GaGe6As (space group I-42m), Ga vacancy by ML-r2SCAN with HSE06 band edges (remark: further charges may be stable) → (-/0) thermodynamic transition level above the valence band edge 0.04 eV
cubic Be<sub>4</sub>PtPd (space group F-43m), Pd and Pt on each other's sites, charge: 0 by ML-r²SCAN → total energy change on exchanging the positions of two nearby atoms 0.06 eV